Neural-network predictions for known or invented materials (not calculations).

When trigonal InAlTeO6 in P-31c, trigonal is calculated with ML-r²SCAN, the electronic dielectric permittivity εel (r2SCAN meta-GGA) is 3.7.
When ML MoSSe (Se side down) supported on RhTe2 is calculated with ML-r2SCAN+rVV10, the unrelaxed W_sep is 0.3 J/m².
We ran ML-HSE on LiHP2O6 in C2/c and found that its predicted band gap is 7.9 eV.
We ran ML-r²SCAN on C12H14N4O4Zn in Imm2 and found that its Tr(κL)/3 of the isotopically pure material at 300 K (BTE, r2SCAN functional) is 1.5 W/mK.
When amorphous Sb42Sr6S52 is calculated with ML-r2SCAN with HSE06's shift (remark: a learned potential made the glass; this method failed a lab check), the predicted Tauc band gap is 1.5 eV.
We ran ML-r2SCAN+rVV10 on tetragonal Te10As6S5 in P4_2/m, tetragonal and found that its effective hole mass is 0.7 mₑ.
When orthorhombic Li4OBr2 in Pbca, orthorhombic is calculated with ML-r²SCAN, the formation energy is -1.8 eV/atom.
We ran ML-r²SCAN on the (001) surface of Sr3HfO5 in P4/nmm (from the bulk band edges) and found that its ionization energy is 3.7 eV.
When the junction between In0.5625Ga0.4375P and AlAs, (001) orientation, at the in-plane lattice constant of GaSb is calculated with ML-HSE06+SOC (remark: this method failed a lab check), the conduction band lineup (AlAs measured from In0.5625Ga0.4375P) is 0.3 eV.
When a F-on-S substitution in rhombohedral TlPuS2 (thallium plutonium sulfide) in R-3m, rhombohedral (at the allowed chemical potentials that minimize its formation energy) is calculated with ML-r2SCAN with HSE06 band edges (remark: further charges may be stable), the defect formation energy at mid-gap is 1.0 eV.
When the junction between Si and Si0.59375Ge0.40625, (110) orientation, at the in-plane lattice constant of Ge is calculated with ML-HSE06+SOC (remark: this method failed a lab check), the conduction band lineup (Si0.59375Ge0.40625 measured from Si) is 0.2 eV.
We ran ML-r²SCAN on amorphous SiO2/HfO2 with an oxide layer of 75% Ba and 25% Be (remark: a learned potential made the glass; this method failed a lab check; the HfO2 is largely crystalline) and found that its change in threshold voltage is -1.16 V.
We ran ML-HSE on a H vacancy in triclinic C7H10Al3FNO12V3 in P-1, triclinic (remark: further charges may be stable) and found that its (0/−) acceptor level above the valence band is 3.7 eV.
We ran ML-r2SCAN+U+rVV10 on the (11-20) face of hexagonal NiW2O7 (nickel tungsten oxide) in P6_3/m, hexagonal and found that its ionization energy is 8.5 eV.
When orthorhombic Dy-Rh-Ir-Ga compound Dy2RhIrGa in Imm2, orthorhombic is calculated with ML-r²SCAN, the ωp is 3.7 eV.
When a PdSn contact on 4H-SiC (0001) is calculated with ML-r2SCAN with HSE06 band edges (remark: this method failed a lab check), the φBn is 1.5 eV.
When amorphous Ti0.9Mg0.1O1.9 on GaN is calculated with ML-r2SCAN with hybrid band edges (remark: a learned potential made the glass; this method failed a lab check), the conduction band lineup (Ti0.9Mg0.1O1.9 measured from GaN) is 0.7 eV.
We ran ML-HSE on monoclinic Ti14SnSN12 in Pm, monoclinic and found that its predicted band gap is 0.0 eV.
We ran ML-r2SCAN+rVV10 on orthorhombic TaB (010) on hexagonal ScAl3C3 (0001) (remark: this method failed a lab check) and found that its work of interfacial separation is 3.3 J/m².
When ZrTi6Y6 in P6/mmm is calculated with ML-r²SCAN, the elastic shear modulus is 34 GPa.
When the (001) face of tetragonal Ba2PtAgN (barium platinum silver nitride) in P4/mmm, tetragonal is calculated with ML-r2SCAN+rVV10, the vacuum work function is 3.0 eV.
When hexagonal Ra10Ca2HI3O20 in P6_3/m, hexagonal is calculated with ML-r²SCAN, the electronic contribution to the dielectric constant is 3.7.
When a Ni4B3 contact on GaAs (100) is calculated with ML-r²SCAN, the interfacial energy is 1.4 J/m².
When ZrNi3 on ZnTe(110) is calculated with ML-r²SCAN, the interfacial energy is 0.9 J/m².
We ran ML-r2SCAN with HSE06 band edges on a N-on-O substitution in monoclinic magnesium pyrophosphate in C2/m, monoclinic (remark: further charges may be stable) and found that its (0/−) acceptor level above the valence band is 2.4 eV.
We ran ML-r²SCAN on the (001) face of monoclinic AcPaO4 (actinium protactinium oxide) in C2/m, monoclinic and found that its H2O adsorption energy using the regularized-restored SCAN (r²SCAN) functional is -0.7 eV.
When amorphous Al93Sc7 oxide is calculated with ML-r²SCAN (remark: a learned potential made the glass), the predicted Eg (with band tails) is 4.2 eV.
We ran ML-r2SCAN+U on triclinic Na12Ti8S27 (sodium titanium sulfide) in P-1, triclinic and found that its incompressibility is 31 GPa.
When a neutral Pt vacancy in monoclinic Ga-Fe-Pt compound Ga9Fe12Pt7 in Pm, monoclinic (in the platinum-rich limit) is calculated with ML-r²SCAN, the formation energy E_f is 1.1 eV.
When a C-on-P substitution in monoclinic Sr2ZnBiP (strontium zinc bismuth phosphide) in P2_1/m, monoclinic is calculated with ML-r2SCAN+rVV10 with HSE06 band edges (remark: further charges may be stable), the (0/−) acceptor level above the valence band is 0.1 eV.
We ran ML-r²SCAN on orthorhombic SrTiNi4Ge5Pd4 in Pmmn, orthorhombic and found that its formation energy is -0.5 eV/atom.
When amorphous Te71W29 oxide is calculated with ML-r2SCAN with HSE06's shift (remark: a learned potential made the glass; this method failed a lab check), the predicted Tauc band gap is 3.5 eV.